Values estimated by a neural network:

formula  theory  remark  electron barrier [eV]
SrTiN2(001) [P4/nmm] with a Gd2BiO2(001) [I4/mmm] overlayer  ML-r2SCAN+rVV10 with HSE06 band edges  this method failed a lab check; 4f levels left out  0.0
CuInS2(110) [I-42d] with a ZrSi(001) [Cmcm] overlayer  ML-r2SCAN+rVV10 with HSE06 band edges  this method failed a lab check  0.2
P63/mmc Ti(10-11) on R-3 CrBr3(0001)  ML-r2SCAN+rVV10 with HSE06 band edges  this method failed a lab check  0.8
I41/amd YSi2(001) on F-43m AlP(100)  ML-r2SCAN+rVV10 with HSE06 band edges  this method failed a lab check  0.9
Pm-3m SrTl(110) on P4mm BaTiO3(100)  ML-r2SCAN+rVV10 with HSE06 band edges  this method failed a lab check  0.1
GaSb(111)B [F-43m] with a Pb(111) [Fm-3m] overlayer, fit 3  ML-r2SCAN+rVV10 with HSE06 band edges  this method failed a lab check  0.7
MgTe2(100) [Pa-3] with a TaAs(103) [I41md] overlayer  ML-r2SCAN+rVV10 with HSE06 band edges  this method failed a lab check  1.1
Fm-3m Ag(100) on Cmc21 Bi2SiO5(110)  ML-r2SCAN+rVV10 with HSE06 band edges  this method failed a lab check  1.3
WSe2(0001) [P63/mmc] with a MnAs(10-10) [P63/mmc] overlayer  ML-r2SCAN+rVV10 with HSE06 band edges  this method failed a lab check  1.0
Fm-3m ScAs(100) on F-43m Li2AgSb(110)  ML-r2SCAN+rVV10 with HSE06 band edges  this method failed a lab check  1.0
Ccce AuSn4(010) on F-43m BP(110)  ML-r2SCAN+rVV10 with HSE06 band edges  this method failed a lab check  1.4
NaMgAs(001) [P4/nmm] with a LaCd(111) [Pm-3m] overlayer  ML-r2SCAN+rVV10 with HSE06 band edges  this method failed a lab check  0.1